single-layer MoS$_{2}$/ZrTe$_{2}$ by ML-r2SCAN+rVV10 → unrelaxed W$_{sep}$ 0.26 J/m²
single-layer WSe$_{2}$/Ti$_{3}$C$_{2}$Cl$_{2}$ by ML-r2SCAN+rVV10 → unrelaxed W$_{sep}$ 0.28 J/m²
single-layer arsenene/Ga(010) by ML-r2SCAN+rVV10 → unrelaxed W$_{sep}$ 0.92 J/m²
monolayer GaSe on NiTe2 by ML-r2SCAN+rVV10 → unrelaxed W$_{sep}$ 0.26 J/m²
single-layer BiOI/Tl(0001) by ML-r2SCAN+rVV10 → unrelaxed W$_{sep}$ 0.36 J/m²
monolayer GaSe on Pd(111) by ML-r2SCAN+rVV10 → unrelaxed W$_{sep}$ 1.13 J/m²
monolayer ZrSe2 on Tl(0001) by ML-r2SCAN+rVV10 → unrelaxed W$_{sep}$ 0.62 J/m²
single-layer ZrS$_{3}$/TiN(100) by ML-r2SCAN+rVV10 → unrelaxed W$_{sep}$ 1.31 J/m²
monolayer GeS on Ag(111) by ML-r2SCAN+rVV10 → unrelaxed W$_{sep}$ 0.81 J/m²
single-layer WSSe (S side down)/Mo(100) by ML-r2SCAN+rVV10 → unrelaxed W$_{sep}$ 1.97 J/m²
single-layer SnSe$_{2}$/1T-TaSe$_{2}$ by ML-r2SCAN+rVV10 → unrelaxed W$_{sep}$ 0.25 J/m²
monolayer WSSe (S side down) on V(110) by ML-r2SCAN+rVV10 → unrelaxed W$_{sep}$ 1.90 J/m²
single-layer SnS$_{2}$/Sb(0001) by ML-r2SCAN+rVV10 → unrelaxed W$_{sep}$ 0.28 J/m²
single-layer ZrNCl/Ag(111) by ML-r2SCAN+rVV10 → unrelaxed W$_{sep}$ 0.42 J/m²
single-layer InSe/Ag(110) by ML-r2SCAN+rVV10 → unrelaxed W$_{sep}$ 0.62 J/m²
single-layer α-In$_{2}$Se$_{3}$ (octahedral In down)/Y(0001) by ML-r2SCAN+rVV10 → unrelaxed W$_{sep}$ 6.05 J/m²
single-layer BiOCl/TiC(100) by ML-r2SCAN+rVV10 → unrelaxed W$_{sep}$ 0.33 J/m²
single-layer SnS$_{2}$/TaSe$_{2}$ by ML-r2SCAN+rVV10 → unrelaxed W$_{sep}$ 0.24 J/m²
monolayer SnS2 on ZrN(100) by ML-r2SCAN+rVV10 → unrelaxed W$_{sep}$ 2.96 J/m²
single-layer Bi$_{2}$Se$_{3}$/Mo(100) by ML-r2SCAN+rVV10 → unrelaxed W$_{sep}$ 5.15 J/m²
single-layer ZrSe$_{2}$/RuO$_{2}$(110) by ML-r2SCAN+rVV10 → unrelaxed W$_{sep}$ 0.33 J/m²
single-layer HfSe$_{2}$/Ru(0001) by ML-r2SCAN+rVV10 → unrelaxed W$_{sep}$ 1.37 J/m²
single-layer GaSe/Ta(110) by ML-r2SCAN+rVV10 → unrelaxed W$_{sep}$ 4.20 J/m²
single-layer WSSe (Se side down)/Mo(100) by ML-r2SCAN+rVV10 → unrelaxed W$_{sep}$ 1.47 J/m²
single-layer ZrS$_{3}$/Au(100) by ML-r2SCAN+rVV10 → unrelaxed W$_{sep}$ 0.63 J/m²
single-layer TiS$_{3}$/Ru(0001) by ML-r2SCAN+rVV10 → unrelaxed W$_{sep}$ 3.02 J/m²
single-layer PbI$_{2}$/1T-TaSe$_{2}$ by ML-r2SCAN+rVV10 → unrelaxed W$_{sep}$ 0.21 J/m²
single-layer WSSe (S side down)/Nb$_{2}$CS$_{2}$ by ML-r2SCAN+rVV10 → unrelaxed W$_{sep}$ 0.34 J/m²
single-layer WS$_{2}$/ZrTe$_{2}$ by ML-r2SCAN+rVV10 → unrelaxed W$_{sep}$ 0.27 J/m²
single-layer PtS$_{2}$/Ru(10-10) by ML-r2SCAN+rVV10 → unrelaxed W$_{sep}$ 3.37 J/m²
single-layer PbI$_{2}$/Ru(10-10) by ML-r2SCAN+rVV10 → unrelaxed W$_{sep}$ 1.03 J/m²
monolayer MoSSe (Se side down) on Ir(100) by ML-r2SCAN+rVV10 → unrelaxed W$_{sep}$ 1.59 J/m²